Estimated by a model fitted to DFT

Formula  Theory  Remark  Result
Re(0001) on Al-ended AlB2(0001) (aluminium diboride structure)  ML-predicted r²SCAN+rVV10  this method has passed no lab check, and failed one on pairs that react  reversible work per unit area to separate the interface into two free surfaces 4.14 J/m^2
orthorhombic CaTi2O4(021) covered by B2 TiRe(110)  ML-predicted r²SCAN+rVV10  -  work per unit area to separate the interface into two free surfaces 3.92 J/m^2
polar orthorhombic hafnia-structured HfO2(100) with a Ba(110) overlayer  ML-predicted r²SCAN+rVV10  this method failed a lab check: a work of adhesion's change between two substrates  reversible work per unit area to separate the interface into two free surfaces 1.3 J/m^2
orthorhombic Pb3O4(100) covered by tetragonal ZrS(001)  ML-predicted r²SCAN+rVV10  this method failed a lab check: work of separation  work per unit area to separate the interface into two free surfaces 1.29 J/m^2